Estimates for ideal, clean interfaces

Q: What does estimated r2SCAN+rVV10 give for F-43m InAs(111)A on P-62m CaAgAs(10-10)?
A: The work of separation W_sep is 1.3 J m⁻².

Task: estimate the estimated r2SCAN+rVV10 result for I41md NbP(101) on Pnma Li3PO4(100) (remark: this method failed a lab check: work of separation).
Answer: work of separation W_sep 0.7 J m⁻²

Q: What does estimated r2SCAN+rVV10 give for TiSi2(001) [Cmcm] on rhombohedral InSe(0001) (remark: this method failed a lab check: work of separation)?
A: The work of separation W_sep is 0.4 J m⁻².

Task: estimate the estimated r2SCAN+rVV10 result for TaN(10-10) [P-6m2] on Cs(111).
Answer: work of separation W_sep 0.9 J m⁻²

Q: What does estimated r2SCAN+rVV10 give for Li(110) on Sr3SiO(010) (remark: this method failed a lab check: work of separation)?
A: The work of separation W_sep is 1 J m⁻².

Task: estimate the estimated r2SCAN+rVV10 result for Pa-3 CuS2(100) on I4/mmm Sr3Ti2O7(001) (remark: this method failed a lab check: work of separation).
Answer: work of separation W_sep 0.6 J m⁻²

Task: estimate the estimated r2SCAN+rVV10 result for CuAu(110) on TiSe2(0001).
Answer: work of separation W_sep 1 J m⁻²

Task: estimate the estimated r2SCAN+rVV10 result for Fddd TiSi2(111) on Pm-3m ThTe(100).
Answer: work of separation W_sep 3.4 J m⁻²

Task: estimate the estimated r2SCAN+rVV10 result for Pd(100) on Ni2Si(101).
Answer: work of separation W_sep 4.1 J m⁻²

Q: What does estimated r2SCAN+rVV10 give for Pm-3m K3AuO(100) on Fm-3m Rb2TeCl6(100)?
A: The work of separation W_sep is 0.6 J m⁻².

Task: estimate the estimated r2SCAN+rVV10 result for ZrSi2(001) on Mg2SiO4(100) (remark: this method failed a lab check: work of separation).
Answer: work of separation W_sep 0.9 J m⁻²